Surrogate-model predictions

Task: estimate the surrogate HSE06 result for the Sc_Hf-Si_Hf complex in polar orthorhombic HfO2 (remark: shallow levels aren't counted).
Answer: 0/-1 level relative to the VBM 1.13 eV

Q: What does ML-HSE06 give for a complex of interstitial Co and Be occupying one Si site at nearest-neighbour separation in 3C-SiC (F-43m) (remark: shallow levels aren't counted)?
A: The 0/-1 level, VBM-referenced is 1.71 eV.